This document contains no calculations or measurements, only machine-learned estimates of what each named method would give. Some random noise has been added.

The estimated DFT-r2SCAN functional places the best-site segregation energy for the N-on-Ge substitution at the interface that germanium(100) forms with cobalt monosilicide (FeSi type) (remark: an idealized interface) at -2.4 eV.
Evaluating the dopant segregation energy (positive if the dopant prefers the semiconductor interior to every interface site) for the Pt_i defect at the zirconium disilicide/silicon(110) interface (remark: an idealized interface) with estimated DFT-r2SCAN gives about -2.5 eV.
Estimated DFT-r2SCAN predicts the interface segregation energy for P at a site normally held by Ge at the interface between niobium-germanium (A15) and germanium(110) (remark: an idealized interface) to be about -2.4 eV.
The predicted dopant segregation energy (positive if the dopant prefers the semiconductor interior to every interface site) for the gold (fcc)/germanium(110) heterointerface hosting a substitutional C atom (remark: an idealized interface), using estimated DFT-r2SCAN, is -0.21 eV.
Entry for In occupying one Ge site at the germanium(111) face beneath a layer of platinum digermanide (CaCl2 type) (remark: an idealized interface): estimated DFT-r2SCAN segregation energy (minimum dopant energy over interface sites minus its energy within the semiconductor) = -0.91 eV.
For the strontium monosilicide/silicon(110) heterointerface hosting interstitial Zn (remark: an idealized interface), we find the estimated DFT-r2SCAN segregation energy (negative when the best interface site is more stable than a site inside the semiconductor) to be -2.1 eV.
If estimated DFT-r2SCAN is used for the Mn interstitial at the silicon(110) face beneath a layer of molybdenum mononitride (remark: an idealized interface), the resulting solute segregation energy (energy with the dopant at its preferred interface site less that with it in the semiconductor) is about -1.06 eV.
Estimated DFT-r2SCAN puts the segregation energy (best interface site versus semiconductor bulk, negative values favour pile-up) for the titanium aluminide/silicon(100) interface with C at a site normally held by Si (remark: an idealized interface) at -1.3 eV.
The solute segregation energy (energy with the dopant at its preferred interface site less that with it in the semiconductor) obtained with estimated DFT-r2SCAN for the Ru₂Si/SiGe(100) interface with the Mn interstitial (remark: an idealized interface) is -2.5 eV.
